# Predictions of a model fitted to DFT for known or invented materials (not first-principles results)

We ran ML-r2SCAN+rVV10 with HSE06 band edges on SrZnF<sub>4</sub>(001) [I4<sub>1</sub>/a] grown on SnF<sub>3</sub>(100) [Fm-3m] and found that its VBM of SrZnF<sub>4</sub> relative to SnF<sub>3</sub> is -2.6 eV. When Sn<sub>8</sub>Co<sub>5</sub>Ca<sub>2</sub>S<sub>18</sub> in C2/m is calculated with ML-r2SCAN meta-GGA, the ΔH<sub>f</sub> is -0.7 eV per atom.